Neural-network predictions for possibly hypothetical materials.

Calculations on Tl₄Fe₄C₃NO₁₆ [P6̄2m, No. 189] (at T = 300 K) with ML-r2SCAN+U yield a κL (isotopically pure) of 0.94 W/m·K. Calculations on Pm-3m ZrIr3(100) on Immm K2PtS2(011) with ML-r2SCAN+rVV10 with HSE06 band edges (remark: this method failed a lab check) yield a Schottky barrier height for electrons of 0.54 eV. Calculations on GaAs0.0625P0.375Sb0.5625/In0.125Al0.5Ga0.375As on GaAs(001) with ML-HSE06 + spin-orbit coupling (remark: this method failed a lab check) yield a VBO (GaAs₀.₀₆₂₅P₀.₃₇₅Sb₀.₅₆₂₅ − In₀.₁₂₅Al₀.₅Ga₀.₃₇₅As) of 0.81 eV. With ML-r2SCAN and HSE06, we obtain for K₄NaNp₃O₁₂ [Im3̄m, No. 229] an electronic part of the relative permittivity (εel) of 3.79. Calculations on melt-quenched amorphous Ge–Si–Se–S (8 at.% Ge, 10 at.% Si, 51 at.% Se and 31 at.% S) with ML-HSE06 hybrid DFT (remark: a learned potential made the glass) yield a predicted band gap excluding tail states of 2.67 eV. With ML-HSE06 + spin-orbit coupling, we obtain for the Ge/Al₀.₆₂₅Ga₀.₃₇₅As₀.₃₁₂₅P₀.₆₈₇₅ heterojunction, (110) orientation, at the in-plane lattice constant of GaAs (remark: this method failed a lab check) a VBO (Ge − Al₀.₆₂₅Ga₀.₃₇₅As₀.₃₁₂₅P₀.₆₈₇₅) of 1.22 eV. With ML-r2SCAN meta-GGA, we obtain for BiAl(BO₃)₂ [R3̄, No. 148] an effective mass of electrons of 1.25 m_0. Calculations on bilayer HgBr₂ with ML-r2SCAN+rVV10 (remark: this method failed a lab check) yield a work of separation of 0.234 J m⁻². With ML-r2SCAN+rVV10, we obtain for amorphous Ta70Co30 oxynitride with 15% N (remark: a learned potential made the glass) a Young's modulus of 108 GPa. Calculations on Na₄Li₂Y₃Tl₃F₂₄ [Pmmm, No. 47] with ML-r2SCAN meta-GGA (remark: without LO-TO splitting) yield a highest phonon wavenumber at q = 0 (without LO–TO splitting) of 536 1/cm. With ML-r2SCAN meta-GGA, we obtain for Rh₃Mg₃AuIn₂ [P6̄2m, No. 189] a predicted Eg of 0.00 eV. With ML-RPBE, we obtain for the (110) face of Sn₂TeSe₄ [I4/m, No. 87] a RPBE-calculated hydrogen adsorption energy ΔE_H* of 0.43 eV. Calculations on Ge₂VF₅ [C2/c, No. 15] with ML-HSE06 hybrid DFT yield a predicted Eg of 2.75 eV. With ML-r2SCAN+rVV10, we obtain for the (20-1) surface of Ni2InSb3 [P21/m] a surface energy γ of 0.72 J m⁻². With ML-r2SCAN meta-GGA, we obtain for BaLaZnNbO₆ [P1, No. 1] an electronic part of the relative permittivity (εel) of 4.82. With ML-r2SCAN+rVV10, we obtain for a film of Mo(100) on InBi(001) (remark: this method failed a lab check) a work of separation of 2.55 J m⁻².